Compound; Space group; Method; Remark; Result
Li8Ru12B32F; R3m; ML-r2SCAN meta-GGA; -; formation energy from the elements -0.4 eV atom⁻¹
Sr3Mg4Si17; I-4m2; ML-r2SCAN meta-GGA; without LO-TO splitting; highest-frequency Γ mode without LO–TO splitting 452 cm⁻¹
SrTiO3/SrGe0.25Zr0.75O3 heterostructure on NdScO3(001); -; an ML model of a dielectric-dependent hybrid + spin-orbit coupling; this method failed a lab check; electron barrier from the first layer into the second layer 2.0 eV
Cs16Te3SeS4; Imma; ML-r2SCAN+rVV10; -; effective mass (holes) 4 m_0
Ni4GaN2S; P-6m2; ML-r2SCAN meta-GGA; -; plasma energy ħω_p 3.5 eV
Li2Au3PuO6; C2/m; ML-r2SCAN meta-GGA; -; conduction-band effective mass 3 m_0
β-Ga2O3/β-Ga1.5In0.5O3 heterostructure on β-AlIn0.25Ga0.75O3(−201); -; an ML model of a dielectric-dependent hybrid + spin-orbit coupling; this method failed a lab check; hole barrier from the first layer into the second layer -0.4 eV
CoAl3(100) surface; P4_2/mnm; ML-r2SCAN meta-GGA; -; WF 4.2 eV
Ba3Y4Ag; P1; ML-r2SCAN meta-GGA; -; shear modulus G 11 GPa
TcSb; P2_13; ML-r2SCAN meta-GGA; without LO-TO splitting; highest-frequency Γ mode without LO–TO splitting 257 cm⁻¹
amorphous Ge25Ga6S64Se5; -; ML-r2SCAN+D3; a learned potential made the glass; energy of formation per atom -0.3 eV atom⁻¹
Cs2RbTl3I6; C2/m; ML-r2SCAN+rVV10; -; conduction-band effective mass 0.5 m_0